Learned estimates of DFT results for real and hypothetical materials (not first-principles results).

[ML-r²SCAN] NaAlO2 (#61): static εr = 7